Machine-learning estimates, not calculations

Task: estimate the ML-predicted r2SCAN+rVV10 result for a NdHg(111)/PdCu3(111) junction.
Answer: W_sep 2.53 J/m^2

Task: estimate the ML-predicted r2SCAN+rVV10 result for a Co2B(211)/Ti(0001) junction.
Answer: W_sep 5.34 J/m^2

Q: What does ML-predicted r2SCAN+rVV10 give for a cubic GaN(100)/ZnSnSb2(100) junction?
A: The W_sep is 2.48 J/m^2.

Q: What does ML-predicted r2SCAN+rVV10 give for Nb2O5(100) (B-type pentoxide structure) covered by Ce(001) (remark: this method failed a lab check: a work of adhesion's change between two substrates)?
A: The W_sep is 2.48 J/m^2.

Task: estimate the ML-predicted r2SCAN+rVV10 result for PtSi(111) (MnP structure) covered by Ga(010) (remark: this method has passed no lab check, and failed one on pairs that react).
Answer: W_sep 2.18 J/m^2

Q: What does ML-predicted r2SCAN+rVV10 give for HfO2(001) (tetragonal zirconia structure) covered by Ca(001) (remark: this method failed a lab check: a work of adhesion's change between two substrates)?
A: The W_sep is 1.47 J/m^2.

Task: estimate the ML-predicted r2SCAN+rVV10 result for a NiSi(011)/Er(10-11) junction.
Answer: W_sep 3.76 J/m^2

Q: What does ML-predicted r2SCAN+rVV10 give for a hexagonal C(0001)/SnSb2Te4(0001) junction (remark: this method failed a lab check: work of separation)?
A: The W_sep is 0.27 J/m^2.

Q: What does ML-predicted r2SCAN+rVV10 give for a FeCo(110)/BeF2(10-10) junction (remark: this method failed a lab check: work of separation)?
A: The W_sep is 0.69 J/m^2.

Task: estimate the ML-predicted r2SCAN+rVV10 result for a Sc2C(0001)/BaCu2O2(001) junction (remark: this method failed a lab check: work of separation).
Answer: W_sep 2.51 J/m^2

Task: estimate the ML-predicted r2SCAN+rVV10 result for a MgAg(110)/Bi(0001) junction.
Answer: W_sep 0.77 J/m^2

Q: What does ML-predicted r2SCAN+rVV10 give for a Sn(110)/NiSi(011) junction?
A: The W_sep is 1.76 J/m^2.